# Neural-network predictions for possibly hypothetical materials

According to ML-r²SCAN+rVV10 with HSE06 band edges, the rhombohedral Sb(01-15)/NiGe3As4(102) [I-42m] interface (remark: this method failed a lab check) has a Schottky barrier Φn of 0.43 eV.
At the ML-r²SCAN+rVV10 with HSE06 band edges level, Fm-3m Ag(111) on P-421m BaSe3(001) (remark: this method failed a lab check) shows a Schottky barrier Φn of 0.48 eV.
According to ML-r²SCAN+rVV10 with HSE06 band edges, Fm-3m YH2(111) on Fdd2 Ag2O3(010) (remark: this method failed a lab check) has a Schottky barrier Φn of 0.39 eV.
According to ML-r²SCAN+rVV10 with HSE06 band edges, the body-centered tetragonal In(001)/orthorhombic Sr2PdO3(001) interface (remark: this method failed a lab check) has a Schottky barrier Φn of 0.41 eV.
According to ML-r²SCAN+rVV10 with HSE06 band edges, the cubic LaRh2(110)/cubic GaSb(110) interface (remark: this method failed a lab check) has a Schottky barrier Φn of 0.55 eV.
According to ML-r²SCAN+rVV10 with HSE06 band edges, the cubic V3Si(100)/rhombohedral BaSnF6(11-20) interface (remark: this method failed a lab check) has a Schottky barrier Φn of 0.69 eV.
At the ML-r²SCAN+rVV10 with HSE06 band edges level, the perovskite Ti3AlC(100)/trigonal MgI2(0001) interface (remark: this method failed a lab check) shows a Schottky barrier Φn of 0.56 eV.
At the ML-r²SCAN+rVV10 with HSE06 band edges level, the fcc Cu(100)/rhombohedral InSe(0001) interface (remark: this method failed a lab check) shows a Schottky barrier Φn of -0.11 eV.
At the ML-r²SCAN+rVV10 with HSE06 band edges level, the orthorhombic V3B4(001)/monoclinic ZnSiO3(010) interface (remark: this method failed a lab check) shows a Schottky barrier Φn of 1.12 eV.
According to ML-r²SCAN+rVV10 with HSE06 band edges, Pm-3m TaIr3(100) on P63/mmc GaSe(0001) (remark: this method failed a lab check) has a Schottky barrier Φn of 0.74 eV.
At the ML-r²SCAN+rVV10 with HSE06 band edges level, the hexagonal Nb3Se4(10-10)/tetragonal CuGaTe2(110) interface (remark: this method failed a lab check) shows a Schottky barrier Φn of 0.75 eV.
According to ML-r²SCAN+rVV10 with HSE06 band edges, the cubic ScAl3(100)/orthorhombic MoO3(100) interface (remark: this method failed a lab check) has a Schottky barrier Φn of 0.15 eV.
At the ML-r²SCAN+rVV10 with HSE06 band edges level, the hexagonal Ta2AlC(0001)/tetragonal Cu2HgGeS4(103) interface (remark: this method failed a lab check) shows a Schottky barrier Φn of 0.42 eV.
According to ML-r²SCAN+rVV10 with HSE06 band edges, the fcc Ag(110)/monoclinic Y2S3(10-1) interface (remark: this method failed a lab check) has a Schottky barrier Φn of 0.42 eV.
At the ML-r²SCAN+rVV10 with HSE06 band edges level, the C15 YNi2(100)/rhombohedral ZnTiO3(0001) interface (remark: this method failed a lab check) shows a Schottky barrier Φn of 0.61 eV.
At the ML-r²SCAN+rVV10 with HSE06 band edges level, the cubic ScAl3(100)/chalcopyrite CaGeN2(001) interface (remark: this method failed a lab check) shows a Schottky barrier Φn of 1.80 eV.
At the ML-r²SCAN+rVV10 with HSE06 band edges level, the tetragonal TiAl(110)/tetragonal Ga2AsP(001) [zincblende (100)] interface (remark: this method failed a lab check) shows a Schottky barrier Φn of 1.14 eV.
At the ML-r²SCAN+rVV10 with HSE06 band edges level, the monoclinic TaAs2(20-1)/α-Nd2S3(100) interface (remark: this method failed a lab check; 4f levels left out) shows a Schottky barrier Φn of -0.12 eV.
According to ML-r²SCAN+rVV10 with HSE06 band edges, the cubic ThN(100)/cubic ZnS(110) interface, lattice match 3 (remark: this method failed a lab check) has a Schottky barrier Φn of 1.01 eV.
According to ML-r²SCAN+rVV10 with HSE06 band edges, the cubic V3Sn(100)/cubic BaO(100) interface (remark: this method failed a lab check) has a Schottky barrier Φn of 0.22 eV.
At the ML-r²SCAN+rVV10 with HSE06 band edges level, the trigonal Ti3O(0001)/cubic C(100) interface, lattice match 3 (remark: this method failed a lab check) shows a Schottky barrier Φn of 4.19 eV.
According to ML-r²SCAN+rVV10 with HSE06 band edges, C2/m CuAl(001) on I-43d Bi4Si3O12(100) (remark: this method failed a lab check) has a Schottky barrier Φn of 2.03 eV.
According to ML-r²SCAN+rVV10 with HSE06 band edges, the orthorhombic NiSi(001)/orthorhombic SrHfO3(001) interface (remark: this method failed a lab check) has a Schottky barrier Φn of 1.53 eV.
According to ML-r²SCAN+rVV10 with HSE06 band edges, the tetragonal Pd4S(100)/rhombohedral ZnSnF6(01-12) interface (remark: this method failed a lab check) has a Schottky barrier Φn of 0.30 eV.
At the ML-r²SCAN+rVV10 with HSE06 band edges level, the rhombohedral PdCoO2(01-12)/tetragonal Ba4Sb2O(001) interface (remark: this method failed a lab check) shows a Schottky barrier Φn of 0.71 eV.
According to ML-r²SCAN+rVV10 with HSE06 band edges, the tetragonal TaO2(100)/orthorhombic Ca2SiO4(010) interface, lattice match 2 (remark: this method failed a lab check) has a Schottky barrier Φn of 1.69 eV.
At the ML-r²SCAN+rVV10 with HSE06 band edges level, the fcc Pt(110)/tetragonal CuAlS2(101) interface (remark: this method failed a lab check) shows a Schottky barrier Φn of 2.07 eV.
According to ML-r²SCAN+rVV10 with HSE06 band edges, the fcc Al(100)/olivine-type Ca2GeO4(010) interface, lattice match 2 (remark: this method failed a lab check) has a Schottky barrier Φn of 0.67 eV.
At the ML-r²SCAN+rVV10 with HSE06 band edges level, the tetragonal WSi2(101)/tetragonal Ba2OTe(001) interface (remark: this method failed a lab check) shows a Schottky barrier Φn of 0.87 eV.
At the ML-r²SCAN+rVV10 with HSE06 band edges level, the fcc Cu(100)/cubic TbNiSb(110) interface (remark: this method failed a lab check; 4f levels left out) shows a Schottky barrier Φn of 0.18 eV.
According to ML-r²SCAN+rVV10 with HSE06 band edges, the tetragonal TaO2(100)/monoclinic CuNbO3(110) interface (remark: this method failed a lab check) has a Schottky barrier Φn of 0.34 eV.
At the ML-r²SCAN+rVV10 with HSE06 band edges level, the tetragonal Hf3Si2(100)/cubic LaP(100) interface (remark: this method failed a lab check) shows a Schottky barrier Φn of -0.45 eV.